| Compound | Symmetry | Theory | Remark | Result |
|---|---|---|---|---|
| Hf₇Co₃GePPt₅ | P4/mmm, #123 | ML-r2SCAN meta-GGA | - | predicted band gap 0.00 eV |
| Au (100) [Fm3̄m]/InGaP₂ (112) [P4̄m2] [zincblende (110)] junction | - | ML-r2SCAN+rVV10 | this method failed a lab check | work of separation 1.54 J/m² |
| PbGe(BO3)2 | R-3 | ML-r2SCAN meta-GGA | - | energy of formation -2.14 eV/atom |
| VN deposited on BP (110) | - | ML-r2SCAN meta-GGA | - | interface energy 1.55 J/m² |